ML-DFT-r2SCAN predicts that Ga7AlN8 (Cm) (at 300 K) has a lattice contribution to thermal conductivity in the isotopically pure limit of 140 W/(m K).
ML-r2SCAN+rVV10 predicts that Te(10-10)/trigonal SiO2(10-10) (remark: this method failed a lab check) has an interfacial work of separation of 0.8 J/m2.
ML-r2SCAN+rVV10 with HSE06 band edges gives aluminum-site magnesium in AgCuAl2Te4 (I-4) (in the growth that favours it most) (remark: further charges may be stable) a formation energy for E_F in the middle of the band gap of -0.1 eV.
ML-r2SCAN+U and HSE06 predicts that FeOF3 (P-1) has an electronic dielectric constant of 2.3.
ML-r2SCAN+rVV10 predicts that amorphous Si54Al27Y19 oxynitride with 20% N (remark: a learned potential made the glass) has a density of 3.3 g/cm3.
ML-DFT-r2SCAN gives FeF2 (Pa-3) (remark: without LO-TO splitting) a highest Γ-point phonon frequency of 454 cm^-1.
ML-r2SCAN+rVV10 gives KNaPAuXe3 (P-1) an electron band mass of 0.6 m₀.
ML-r2SCAN+rVV10 predicts that the ZnClAsTe (11-20) surface (R3m) has an ionization energy of 5.4 eV.
ML-r2SCAN+rVV10 gives RbGa3F8 (P4/nmm) a predicted band gap E_g of 4.2 eV.
ML-r2SCAN+rVV10 with HSE06 band edges predicts that the LaNbO4(010)/ScAlCO(01-12) heterojunction has a barrier height for holes going from the film to the substrate of -4.4 eV.
ML-optB86b-vdW predicts that Na2Li4O3 (I4/mmm) has a ΔH_f of -1.7 eV per atom.
ML-r2SCAN+rVV10, without spin-orbit coupling, averaged at 300 K, over all directions gives Sc6FeGe2S14 (P1) an avg. m_h* of 16 m₀.
an ML model of a dielectric-dependent hybrid + SOC gives the LaSc0.25Al0.75O3–Ca0.5Pb0.5Sn0.5Ti0.5O3 heterointerface grown on PbHf0.75Ti0.25O3(001) (remark: this method failed a lab check) a barrier height for holes going from the first layer to the second layer of -0.9 eV.
ML-DFT-r2SCAN predicts that CeNiGa (P-62m) has a K_0 of 93 GPa.
ML-r2SCAN+rVV10 predicts that a-Zn0.37La0.33Sn0.24Ga0.06O1.44 (remark: a learned potential made the glass) has a density of 6.1 g/cm3.
ML-DFT-r2SCAN predicts that the YHfTaB6 (0001) surface (P6mm) has a surface energy γ of 2.9 J/m2.
ML-r2SCAN with HSE06 band edges predicts that barium-site praseodymium in Ba3(BO3)As (P63/mmc) (remark: further charges may be stable; 4f levels left out) has a (+1/0) level relative to the valence band maximum of 2.1 eV.
ML-r2SCAN+rVV10 predicts that a neutral missing niobium atom in KLi5Nb6O12 (P31m) (Nb-rich) has a defect formation energy of 2.9 eV.
ML-DFT-r2SCAN gives Ti5Si3/InGaP2(110) an interfacial energy γ of 0.3 J/m2.
ML-HSE06 + SOC predicts that the Ge–Si0.5Ge0.4375Sn0.0625 heterointerface grown on GaAs(110) (remark: this method failed a lab check) has a barrier height for electrons going from the first layer to the second layer of -0.1 eV.
ML-DFT-r2SCAN predicts that the LiNbO2F2 (100) surface (P21/c) (from the bulk band edges) has an ionization energy of 8.3 eV.
ML-r2SCAN with HSE06's shift predicts that amorphous aluminum zirconium silicon oxynitride (Zr/(Al+Zr+Si) = 0.21, Si/(Al+Zr+Si) = 0.21, N/(N+O) = 0.22) (remark: a learned potential made the glass; this method failed a lab check) has a predicted Tauc optical gap of 4.3 eV.
an ML model of a dielectric-dependent hybrid + SOC gives the β-Ga2O3–β-Al0.25In0.5Ga1.25O3 heterointerface grown on β-AlGaO3(010) (remark: this method failed a lab check) a barrier height for electrons going from the first layer to the second layer of -0.4 eV.
ML-r2SCAN+rVV10 gives KBa3Hf2Nb2As12 (P4/mmm) a predicted band gap E_g of 0.0 eV.